{"formula": "amorphous Hf56La40Mg4 oxide", "xc": "ML-r²SCAN with HSE06's shift", "remark": "a learned potential made the glass; this method failed a lab check", "estimated E_Tauc [eV]": 5.46}
{"formula": "amorphous Cr71Nb29 oxide", "xc": "ML-r²SCAN with HSE06's shift", "remark": "a learned potential made the glass; this method failed a lab check", "estimated E_Tauc [eV]": 3.77}
{"formula": "a-Sr0.49As0.34Ge0.17", "xc": "ML-r²SCAN with HSE06's shift", "remark": "a learned potential made the glass; this method failed a lab check", "estimated E_Tauc [eV]": 1.75}
{"formula": "amorphous Ge58Ba42 oxide", "xc": "ML-r²SCAN with HSE06's shift", "remark": "a learned potential made the glass; this method failed a lab check", "estimated E_Tauc [eV]": 4.56}
{"formula": "amorphous S19Sn11Se70", "xc": "ML-r²SCAN with HSE06's shift", "remark": "a learned potential made the glass; this method failed a lab check", "estimated E_Tauc [eV]": 1.46}
{"formula": "a-Al0.46Hf0.32Nb0.14Pb0.08O1.76", "xc": "ML-r²SCAN with HSE06's shift", "remark": "a learned potential made the glass; this method failed a lab check", "estimated E_Tauc [eV]": 4.30}
{"formula": "amorphous aluminum zirconium strontium oxynitride (Al0.49Zr0.27Sr0.24O1.046N0.313)", "xc": "ML-r²SCAN with HSE06's shift", "remark": "a learned potential made the glass; this method failed a lab check", "estimated E_Tauc [eV]": 4.04}
{"formula": "a-Hf0.85Ta0.1Si0.05Ox", "xc": "ML-r²SCAN with HSE06's shift", "remark": "a learned potential made the glass; this method failed a lab check", "estimated E_Tauc [eV]": 5.16}
{"formula": "a-Mg0.52Ti0.48O1.48", "xc": "ML-r²SCAN with HSE06's shift", "remark": "a learned potential made the glass; this method failed a lab check", "estimated E_Tauc [eV]": 4.33}
{"formula": "a-Nb0.64Mg0.19La0.17O2.04", "xc": "ML-r²SCAN with HSE06's shift", "remark": "a learned potential made the glass; this method failed a lab check", "estimated E_Tauc [eV]": 4.39}
{"formula": "a-TaPOx (Ta:P = 72:28)", "xc": "ML-r²SCAN with HSE06's shift", "remark": "a learned potential made the glass; this method failed a lab check", "estimated E_Tauc [eV]": 4.73}
{"formula": "amorphous Ti73Ta20Nb7 oxide", "xc": "ML-r²SCAN with HSE06's shift", "remark": "a learned potential made the glass; this method failed a lab check", "estimated E_Tauc [eV]": 4.09}
{"formula": "amorphous bismuth yttrium niobium oxynitride (Bi0.59Y0.32Nb0.09O0.698N0.595)", "xc": "ML-r²SCAN with HSE06's shift", "remark": "a learned potential made the glass; this method failed a lab check", "estimated E_Tauc [eV]": 2.41}
{"formula": "a-Al0.55Zn0.45O1.28", "xc": "ML-r²SCAN with HSE06's shift", "remark": "a learned potential made the glass; this method failed a lab check", "estimated E_Tauc [eV]": 3.69}
{"formula": "a-Sb0.39S0.32Se0.29", "xc": "ML-r²SCAN with HSE06's shift", "remark": "a learned potential made the glass; this method failed a lab check", "estimated E_Tauc [eV]": 1.57}
{"formula": "a-Hf0.55Zr0.24La0.21O1.89", "xc": "ML-r²SCAN with HSE06's shift", "remark": "a learned potential made the glass; this method failed a lab check", "estimated E_Tauc [eV]": 5.35}